Predictions of a model fitted to DFT for materials that may not exist:

compound	space group	functional	electron-phonon resistivity at 300 K [micro-ohm cm]
monoclinic InSr4Si	C2/c	ML-DFT-PBEsol	94
tetragonal Al8Mn4Sc	I4mm	ML-DFT-PBEsol	59
cubic MnHf	Pm-3m	ML-DFT-r2SCAN	26
monoclinic PdBa4P	C2/m	ML-PBEsol + SOC	64
orthorhombic CoFeV6Si2	Pmmm	ML-DFT-PBEsol	103
HfMg3ScPd3	I4/mmm	ML-DFT-r2SCAN	19
hexagonal PbCdCa	P-62m	ML-DFT-r2SCAN	59
Sc11Al2Ge8	C2/m	ML-DFT-r2SCAN	117